{"formula": "CaMg2GeS4", "sg": "I4/mmm", "case": "at 300 K", "xc": "ML-r²SCAN", "lattice thermal conductivity [W/(m K)]": 2.52}
{"formula": "Np2IBr7O2", "sg": "I4/m", "case": "T/K = 300", "xc": "ML-r2SCAN+rVV10", "lattice thermal conductivity [W/(m K)]": 0.84}
{"formula": "TaVO5", "sg": "Cmcm", "case": "T/K = 300", "xc": "ML-r²SCAN", "lattice thermal conductivity [W/(m K)]": 4.7}
{"formula": "Sr2Fe2Hf4O13", "sg": "C2/m", "case": "T/K = 300", "xc": "ML-r2SCAN+U", "lattice thermal conductivity [W/(m K)]": 3.9}